Surrogate-model predictions

Crystal	Method	Remark	Work of separation [J/m²]
Ti2O3(11-20) [R-3c] deposited on KBr(110) [Fm-3m]	ML-predicted r2SCAN+rVV10	this method failed a lab check: work of separation	0.44
Fd-3m YPt2(110) on P63/mmc Tm(0001)	ML-predicted r2SCAN+rVV10	-	3.82
Fe4N(111) [Pm-3m] deposited on Rh(111) [Fm-3m]	ML-predicted r2SCAN+rVV10	-	5.77
Pm-3m LaPb3(100) on Im-3m Mo(100)	ML-predicted r2SCAN+rVV10	-	2.85
CsO(011) [Immm] deposited on CdP2(100) [Pna21]	ML-predicted r2SCAN+rVV10	-	0.27
P-31m Ta2N(10-10) on Cmmm Nb5B6(010)	ML-predicted r2SCAN+rVV10	-	4.34
MnS(100) [Fm-3m] deposited on CuGaS2(110) [I-42d]	ML-predicted r2SCAN+rVV10	-	0.7
Cu3Al(001) [Pmmn] deposited on ZrSiSe(001) [P4/nmm]	ML-predicted r2SCAN+rVV10	-	0.85
LaMg3(100) [Fm-3m] deposited on GeSe(001) [Pnma]	ML-predicted r2SCAN+rVV10	this method failed a lab check: work of separation	1.7
W2C(010) [Pbcn] deposited on Pt2Te3(0001) [R-3m]	ML-predicted r2SCAN+rVV10	-	2.03
Li(110)–aluminium diboride-structured YB2(10−11) interface	ML-predicted r2SCAN+rVV10	this method has passed no lab check, and failed one on pairs that react	1.69
Si(111) [Fd-3m] deposited on Ba2NF(0001) [R-3m]	ML-predicted r2SCAN+rVV10	-	1.51